Surrogate-model predictions

According to estimated HSE06, substitutional Sb on the Si site with one F atom in an interstitial position as its nearest neighbour in zircon, ZrSiO4 has a binding energy (positive if they attract) (between neutral defects) of 4.58 eV. At the estimated HSE06 level, P on the N sublattice with S at a site normally held by N as its nearest neighbour in w-AlN shows a binding energy in the neutral charge state of 0.03 eV. According to estimated HSE06, Ca at a site normally held by Si next to one B atom in place of a host Si atom in α-quartz SiO2 has a binding energy of the complex formed via B_Si(+1) + Ca_Si(+1) → B_Si–Ca_Si(+2) of 1.96 eV. According to ML-HSE06, C on the Ga sublattice in the first coordination shell of the W_Ga substitutional defect in wurtzite GaN has an energy lowering upon pairing, C_Ga(+1) + W_Ga(0) → C_Ga–W_Ga(+1) of 0.78 eV. According to surrogate HSE06, Be occupying one Hf site and one As atom in place of a host O atom side by side in monoclinic HfO2 has a binding energy of the -3 complex of 0.62 eV. At the ML-estimated HSE06 level, Ta on the In sublattice directly beside a single H interstitial in zinc-blende InP in F-43m shows a charge-conserving binding energy for Ta_In(+2) + H_i(+1) → Ta_In–H_i(+3) of -0.53 eV. According to ML-HSE06, N on O's site next to Sn on Ga's site in β-Ga2O3 has a charge-neutral pair binding energy of 2.48 eV. According to estimated HSE06, interstitial F next to interstitial H in zinc-blende GaAs in F-43m has an energy gain upon F_i(-1) + H_i(+1) → F_i–H_i(0) of 0.95 eV. According to surrogate HSE06, the first-neighbour pair formed by the Zn-on-Ge substitution and S substituting for O in hexagonal GeO2 has a complex binding energy for total charge 0 of 3.06 eV. At the ML-predicted HSE06 level, a C atom occupying a Si site next to Re substituting for Si in β-Si3N4 in P63/m shows a binding energy (positive if they attract) (C_Si(-2) + Re_Si(-2) → C_Si–Re_Si(-4)) of 0.5 eV. At the ML-predicted HSE06 level, a complex of the P-on-Si substitution and a single Pt atom replacing Si at nearest-neighbour separation in 4H-SiC shows a binding energy (positive if they attract) (P_Si(+1) + Pt_Si(-2) → P_Si–Pt_Si(-1)) of 0.93 eV. At the estimated HSE06 level, silicon on the oxygen site beside nitrogen on the oxygen site in rutile SnO2 in P42/mnm shows a complex binding energy for total charge +5 of 2.95 eV. At the estimated HSE06 level, K at a site normally held by Zr and a single Ga atom replacing O on neighbouring sites in Hf0.5Zr0.5O2 in hafnia's polar orthorhombic form, with Hf and Zr in alternate (001) planes shows a complex binding energy with E_F at the host's own trapped hole's level of 1.19 eV. According to ML-HSE06, the Se_O substitutional defect paired with one Fe atom in an interstitial position at nearest-neighbour distance in cubic CeO2 has a fixed-charge binding energy (q = 0) of 0.4 eV. According to estimated HSE06, the nearest-neighbour pair of Sb on the Ge sublattice and the Co interstitial in SiGe, ordered as zinc blende (the real alloy is random) has a complex binding energy, Sb_Ge(+1) + Co_i(0) → Sb_Ge–Co_i(+1) of 0 eV. According to ML-estimated HSE06, Hf on Al's site next to Sr on Al's site in alpha-Al2O3 has a complex binding energy with E_F at the conduction band's bottom of -0.04 eV.